Q: What does ML-r²SCAN+rVV10 give for Cs2Au intermetallic (R-3m, no. 166)?
A: The formation energy per atom is -0.15 eV atom⁻¹.

Task: estimate the ML-r²SCAN result for Nb2ZnSi3 (Amm2).
Answer: formation energy per atom -0.44 eV atom⁻¹

Task: estimate the ML-r²SCAN result for Li6Co2Zn intermetallic (Pba2, no. 32).
Answer: formation energy per atom 0.10 eV atom⁻¹

Task: estimate the ML-r²SCAN result for CuAsTe (P-3m1).
Answer: formation energy per atom 0.00 eV atom⁻¹

Q: What does ML-r²SCAN give for ScVSi (I4/mmm)?
A: The formation energy per atom is -0.65 eV atom⁻¹.

Q: What does ML-r²SCANh give for ZnSbO2Cl (P21/m)?
A: The formation energy per atom is -1.46 eV atom⁻¹.

Task: estimate the ML-r²SCAN result for YRuGa2 (P21/m).
Answer: formation energy per atom -0.63 eV atom⁻¹

Task: estimate the ML-LDA result for Y4Ni4Ga intermetallic (C2/m, no. 12).
Answer: formation energy per atom -0.49 eV atom⁻¹

Q: What does ML-r²SCAN+rVV10 give for SiRhBi (C2/m, no. 12)?
A: The formation energy per atom is -0.36 eV atom⁻¹.

Task: estimate the ML-r²SCAN result for La3Mo2As6 (lanthanum molybdenum arsenide) (I4/mmm, no. 139).
Answer: formation energy per atom -0.98 eV atom⁻¹

Task: estimate the ML-r²SCAN+rVV10 result for Rb4AuS (R-3m).
Answer: formation energy per atom -0.65 eV atom⁻¹

Q: What does ML-r²SCAN give for Ca3Mg4Pd4Pt intermetallic (C2/m, no. 12)?
A: The formation energy per atom is -0.66 eV atom⁻¹.

Q: What does ML-r²SCAN give for MgFeAl2 intermetallic (Cmcm, no. 63)?
A: The formation energy per atom is -0.05 eV atom⁻¹.

Task: estimate the ML-r²SCAN result for Ba4Zn3Pd intermetallic (P-3m1, no. 164).
Answer: formation energy per atom -0.27 eV atom⁻¹

Q: What does ML-r²SCAN give for Zr4Al3Cu9 intermetallic (P222_1, no. 17)?
A: The formation energy per atom is -0.30 eV atom⁻¹.

Q: What does ML-r²SCAN give for Ca3LaIr2O9 (calcium lanthanum iridium oxide) (C2/c, no. 15)?
A: The formation energy per atom is -2.32 eV atom⁻¹.